formula; space group; functional; remark; result
Pb3RaO4; I-43m; ML-HSE; -; electronic polarizability 25 Å³ per formula unit
HgInTe2; Pmc2_1; ML-r²SCAN; -; dimensionless Fröhlich coupling strength for electrons 0.34
Bi6PdSe2S3; C2/m; ML-r²SCAN; -; C12 32 GPa
Zr18Sb7As2Se5; Amm2; ML-r²SCAN; -; formation energy with SOC -1.0 eV per atom
Zn8Ge2Ga; C2/m; ML-r²SCAN; probably metallic, and in good metals electrons carry most of the heat; minimum lattice contribution to the thermal conductivity 0.65 W/(m K)
Ru2Ti2SiC; Immm; ML-r²SCAN; -; C13 157 GPa
MgxZn1−xO (x = 0.3125)–In0.25Al0.6875Ga0.0625N heterointerface, (0001) orientation, at the in-plane lattice constant of Al0.625Ga0.375N; -; ML-HSE06 + spin-orbit coupling; -; predicted band gap Eg of In0.25Al0.6875Ga0.0625N 3.2 eV
PaCsF5; C2/c; ML-r2SCAN+rVV10; -; valence band DOS mass 30 m_e
Ga3Mn5; P4/mmm; ML-r²SCAN; -; calculated density 7.1 g/cm^3
YZr2Ag; P4mm; ML-r²SCAN; -; imaginary part of the interband dielectric function at 0.75 eV 55
YZr4Fe8Co4As10Pd2; C2; ML-r²SCAN; -; cohesive energy Ec 4.7 eV per atom
CuAg2Mo5; I4/mmm; ML-r²SCAN; -; plasmonic figure of merit −ε′/ε″ at 633 nm 0.1
cubic K2PdCl6(111)/orthorhombic NdGaO3(110) heterointerface; -; ML-r2SCAN+rVV10 with HSE06 band edges; 4f levels left out; conduction-band edge of K2PdCl6 above that of NdGaO3 -3.8 eV
YSc4Si4; P212121; ML-r²SCAN; -; cohesive energy Ec 5.2 eV per atom
IrSrGe2; Pnma; ML-r²SCAN; -; product of resistivity and electron mean free path along the least favourable axis 52 ×10⁻¹⁶ Ω m²
Ru2Se3; P4/mmm; ML-r²SCAN; -; cohesive energy Ec 4.3 eV per atom